{"compound": "Mg2ZrSnO6", "space_group": "R3", "method": "ML-r2SCAN meta-GGA", "static dielectric constant": 14.2}
{"compound": "HgS3O10", "space_group": "P4mm", "method": "ML-r2SCAN meta-GGA", "static dielectric constant": 6.6}
{"compound": "Mg3CaK4F12", "space_group": "R-3m", "method": "ML-r2SCAN meta-GGA", "static dielectric constant": 7.4}
{"compound": "Ga2Mg5Si3O14", "space_group": "C2/c", "method": "ML-r2SCAN meta-GGA", "static dielectric constant": 8.6}
{"compound": "BiInAl6SO12", "space_group": "Imm2", "method": "ML-r2SCAN+D4", "static dielectric constant": 12.5}
{"compound": "Al2Be7P2S4Cl6", "space_group": "P-1", "method": "ML-r2SCAN and r2SCAN+rVV10", "static dielectric constant": 5.49}
{"compound": "TiCr2MnO6", "space_group": "R3", "method": "ML-r2SCAN+U and HSE06", "static dielectric constant": 15.9}
{"compound": "CoSr2TeO6", "space_group": "C2/m", "method": "ML-r2SCAN+U and HSE06", "static dielectric constant": 15.0}
{"compound": "FeNaBi2O6", "space_group": "R3", "method": "ML-r2SCAN+U and HSE06", "static dielectric constant": 23.1}
{"compound": "β-NaHSO4", "method": "ML-r2SCAN meta-GGA", "static dielectric constant": 4.98}
{"compound": "LiKCN2", "space_group": "R-3m", "method": "ML-r2SCAN meta-GGA", "static dielectric constant": 6.9}
{"compound": "C14H14CoN2O8", "space_group": "P-1", "method": "ML-r2SCAN+rVV10 and HSE06", "static dielectric constant": 4.47}
{"compound": "Cr8TiHf7O24C8", "space_group": "P1", "method": "ML-HSE06 hybrid DFT", "static dielectric constant": 15.7}
{"compound": "TbSc2O4Br", "space_group": "P4/mmm", "method": "ML-r2SCAN meta-GGA", "static dielectric constant": 16.5}
{"compound": "PbCa2SrSe3S", "space_group": "P4/mmm", "method": "ML-r2SCAN meta-GGA", "static dielectric constant": 38.9}
{"compound": "ZrLi2O3", "space_group": "Imm2", "method": "ML-r2SCAN and HSE06", "static dielectric constant": 30.1}
{"compound": "Rb2SrCeS4", "space_group": "P2/m", "method": "ML-r2SCAN and r2SCAN+rVV10", "static dielectric constant": 12.3}
{"compound": "K2NaN3Br6", "space_group": "P42/m", "method": "ML-r2SCAN meta-GGA", "static dielectric constant": 8.1}
{"compound": "MgSi2O5", "space_group": "P-1", "method": "ML-r2SCAN meta-GGA", "static dielectric constant": 8.1}
{"compound": "Mg3MnO8Ac2", "space_group": "C2/m", "method": "ML-r2SCAN+U and HSE06", "static dielectric constant": 21.7}
{"compound": "SnAg2MgSeS3", "space_group": "P1", "method": "ML-r2SCAN and r2SCAN+rVV10", "static dielectric constant": 8.6}
{"compound": "LiTa3O8", "space_group": "C2/c", "method": "ML-r2SCAN meta-GGA", "static dielectric constant": 29.7}
{"compound": "Sr4As2O", "space_group": "I4/mmm", "method": "ML-r2SCANh", "static dielectric constant": 30.4}
{"compound": "Zr3O3N2", "space_group": "Cc", "method": "ML-r2SCAN meta-GGA", "static dielectric constant": 20.4}
{"compound": "Na2B4O7", "space_group": "P-1", "method": "ML-r2SCAN meta-GGA", "static dielectric constant": 5.58}
{"compound": "CaYO2(O2)", "space_group": "Cm", "method": "ML-r2SCAN and HSE06", "static dielectric constant": 9.4}
{"compound": "CuCoGa8Li12S20", "space_group": "P-1", "method": "ML-r2SCAN and HSE06", "static dielectric constant": 8.1}
{"compound": "rhombohedral YOCl", "method": "ML-r2SCAN+rVV10 and HSE06", "static dielectric constant": 8.3}
{"compound": "AuPbAgO2", "space_group": "C2/c", "method": "ML-r2SCAN meta-GGA", "static dielectric constant": 14.0}
{"compound": "Sc2SnSe5", "space_group": "P-1", "method": "ML-r2SCAN and r2SCAN+rVV10", "static dielectric constant": 19.3}
{"compound": "CrAlF5·2H2O", "space_group": "Imma", "method": "ML-r2SCAN meta-GGA", "static dielectric constant": 5.38}
{"compound": "Hg4CdZnBe2Te8", "space_group": "P-1", "method": "ML-r2SCAN meta-GGA", "static dielectric constant": 15.4}